Estimates for ideal, clean interfaces

| Crystal | Method | Remark | W$_{sep}$ [J m⁻²] |
|---|---|---|---|
| AgScSe$_{2}$ (10-12) with a LuS (100) overlayer | ML-estimated r²SCAN+rVV10 | this method failed a lab check: work of separation | 1.21 |
| PtS$_{2}$ (0001) with a NiAs (10-11) overlayer | ML-estimated r²SCAN+rVV10 | this method failed a lab check: work of separation | 1.04 |
| ZnSnF$_{6}$ (01-12) with a Cu$_{3}$NbS$_{4}$ (110) overlayer | ML-estimated r²SCAN+rVV10 | - | 0.54 |
| P$_{2}$O$_{5}$ (100) with a NaInSe$_{2}$ (10-14) overlayer | ML-estimated r²SCAN+rVV10 | - | 0.25 |